Estimated by a model fitted to DFT

Calculations on NbIr₃(100) [Pm3̄m] on a TiN(100) [Fm3̄m] substrate with estimated r2SCAN+rVV10 yield an ideal work of separation of 2.9 J/m2.